Machine-learning estimates, not calculations

Within ML-estimated r2SCAN+rVV10, Pa-3 PdAs2(111) on Pm-3m TmAu(111) is found to have an interfacial work of separation of 3.05 J/m2.
cubic Ac (111) grown on tetragonal MoO2 (001) was studied in ML-estimated r2SCAN+rVV10, where its interfacial work of separation equals 2.46 J/m2.